ML estimates

ML-DFT (r2SCAN) gives Ca2La4Ni3N6 (Immm) an E_form of -1.09 eV per atom.

ML-r2SCAN+rVV10 with HSE06 band edges predicts that the ZrCl2 (0001)/Si (111) interface has a hole barrier from ZrCl2 into Si of 0.30 eV.